Surrogate-model predictions

formula; theory; remark; ideal work of separation [J m-2]
cubic GeTe(100)/tetragonal Sr2ZnN2(001) interface; estimated r2SCAN+rVV10; -; 0.6
Ag(111)/Sn-terminated 211 MAX-type Zr2SnC(0001) stack; estimated r2SCAN+rVV10; this method has passed no lab check, and failed one on pairs that react; 2